Calculated results with some random noise added

Crystal  Case  Functional  Remark  Migration energy (along [0 0 1]) [eV]
polar orthorhombic HfO2  Nb on Hf moving with a neighbouring V_Hf carrying total charge -3  approximate HSE06  The r2SCAN search in the smaller supercell gave a path whose top lies 0.3 eV above this path's highest saddle in that same cell  2.8